# Approximate values from a learned model for real and hypothetical materials (not first-principles results)

We ran ML-r2SCAN with HSE06 band edges on the point defect Re<sub>In</sub> in Ba<sub>9</sub>InReO<sub>29</sub> [No. 148] (under the most favorable growth conditions for the defect) (remark: further charges may be stable) and found that its formation energy (E<sub>F</sub> = E<sub>g</sub>/2) is 0.59 eV.